Estimates, from a fitted model

Table. ML-estimated band gap [eV].
Pb0.93Sn0.07Se0.94Te0.06, 0.15
TlBiS3, 1.06
MnSiN1.95C0.05, 3.54
EuCd4B3O10, 3.11
SrAg1.75As0.2P1.8 (I4/mmm), 1.20
Tl2MnCl4 (#139), 3.76
As6CoFe, 0.30
SmMgPO (#129), 2.23
GaAl3As3.2P0.8, 2.19
Si3Bi2WO12, 3.57
Cs2NaInBr6, 3.53
CsNdSe2, 2.95
Ba3LaNb1.5Sb1.5O12, 3.69
Ba10Sb6SO24, 3.40
Na0.1Ag0.9AsSe2, 1.46
Na7MnSb3, 0.92